Neither calculated nor measured, every value below is a machine-learned model's estimate of what the named method would find. Some random noise has been added.

Within the estimated HSE06 approximation, the pair binding energy (neutral charge states, negative if unbound) for one B atom in place of a host In atom immediately neighbouring interstitial vanadium in InGaAs2 (P-4m2) takes the value 0.6 eV.
Property: energy of segregation (dopant at the optimal interface site minus dopant in the semiconductor); system: an interstitial Zn atom located at the Si(001)/AuCu3 boundary (remark: an idealized interface); estimated r2SCAN value: about -1.5 eV.
Going by estimated r2SCAN, the segregation energy (final minus initial energy as the dopant leaves the semiconductor interior for the best interface site) for an interstitial W atom located at the Ge(111)/Mo2B (relaxed from COD 1511240) boundary (remark: an idealized interface) should be -3.82 eV.
With the estimated HSE06 functional, the interstitial trapping energy (energy before capture minus energy after, neutral charge states throughout) for the dopant-decorated vacancy Sn2V in germanium after capturing Cu at an interstitial site works out to about 2.69 eV.
For the interface segregation energy (lowest-energy interface site minus semiconductor bulk site) for interstitial Ag at the interface of Si(111) with an overlayer of Yb3Ge5 (remark: an idealized interface), the estimated r2SCAN value is -0.36 eV.
For the Sn(100)-on-VC(001) (rock salt structure) interface carrying 3.9e14 atoms/cm² of Cl (remark: not checked against measurements), the impurity-modified work of separation expected from estimated r2SCAN is 0.1 J/m2.
The best-site segregation energy for the Bi_Ge substitutional defect at the plane of contact between Zr2Si and Ge(001) (remark: an idealized interface), according to estimated r2SCAN, is -1.5 eV.
In the case of one Ti atom adsorbed on the sheet and an added Hf atom on top of the layer in adjacent positions in the monolayer MoTe2 lattice, the neutral binding energy (referenced to the two isolated neutral defects, positive if pairing is favoured) from estimated HSE06 is 0.6 eV.
Property: interface segregation energy; system: an interstitial Zr atom at an interface site in the Sr (fcc)/Si(110) stack (remark: an idealized interface); estimated r2SCAN value: about -2.45 eV.
The short answer is that the estimated HSE06 neutral complex binding energy for a pair of adjacent defects in SiC (P63mc) comprising the P-on-Si substitution and an extra Hf atom between lattice sites is about 1.0 eV.
Applied to a pair of adjacent defects in SiGe, ordered as zinc blende (the real alloy is random) comprising Mn substituting for Ge and Re substituting for Si, estimated HSE06 gives the neutral complex binding energy as 2.2 eV.
Note that the estimated HSE06 sequential binding energy (energy with which the preformed neutral cluster holds one further neutral interstitial) for a monovacancy with one Se substituted in its first shell in silicon with one S atom in an interstitial position attached is 5.2 eV.
The estimated r2SCAN+rVV10 value of the film-substrate work of separation (including relaxation, with the impurity remaining on the surface where it is more stable) for an overlayer of Ag(001) on BaF2(111) (fluorite structure) with F impurities at 9.1e14 cm⁻² at the buried interface (remark: this method failed a lab check: a work of adhesion's change between two substrates) is 0.68 J/m².
We consider the Pd-on-Si substitution with Cl occupying one Si site as its nearest neighbour in silicon (remark: all defects neutral), for which the estimated HSE06 pair binding energy is 2.3 eV.
